Properties predicted by machine learning for materials that may not exist (not first-principles results)

| Formula | Theory | Remark | Electron injection barrier [eV] |
|---|---|---|---|
| NbO (110) (Pm-3m)/TiPtGe (100) (F-43m) contact | ML-r²SCAN+rVV10 with HSE06 band edges | this method failed a lab check | 0.9 |
| Al (111) (Fm-3m)/InN (10-10) (P6₃mc) contact | ML-r²SCAN+rVV10 with HSE06 band edges | this method failed a lab check | -0.8 |
| YH₂ (110) (Fm-3m)/Bi₄Si₃O₁₂ (110) (I-43d) contact | ML-r²SCAN+rVV10 with HSE06 band edges | this method failed a lab check | 1.5 |
| NbP (001) (I4₁md)/V₂MoO₈ (010) (Cmm2) contact | ML-r²SCAN+rVV10 with HSE06 band edges | this method failed a lab check | -0.2 |
| Cr₂AlC (0001) (P6₃/mmc)/ZnO (10-10) (P6₃mc) contact | ML-r²SCAN+rVV10 with HSE06 band edges | this method failed a lab check | 0.0 |
| Pm-3m HoTl(100) on R-3m AgScO2(01-12) | ML-r²SCAN+rVV10 with HSE06 band edges | this method failed a lab check; 4f levels left out | 0.8 |
| Mg (0001) (P6₃/mmc)/Ta₃I₇ (110) (Cmce) contact | ML-r²SCAN+rVV10 with HSE06 band edges | this method failed a lab check | 0.4 |
| Fm-3m ZrN(100) on Pm-3m CsCl(110) | ML-r²SCAN+rVV10 with HSE06 band edges | this method failed a lab check | 1.0 |
| Im-3m Ta(100) on P4/mmm K2PdCl4(001) | ML-r²SCAN+rVV10 with HSE06 band edges | this method failed a lab check | 0.5 |
| VTc (100) (Pm-3m)/Rb₂Te (111) (Fm-3m) contact, coincidence cell 2 | ML-r²SCAN+rVV10 with HSE06 band edges | this method failed a lab check | 0.0 |
| Cu (111) (Fm-3m)/SrAu₂O₄ (112) (I4₁/a) contact | ML-r²SCAN+rVV10 with HSE06 band edges | this method failed a lab check | 1.4 |
| Bi₃Se₄ (0001) (R-3m)/MoS₂ (0001) (P6₃/mmc) contact | ML-r²SCAN+rVV10 with HSE06 band edges | this method failed a lab check | 0.6 |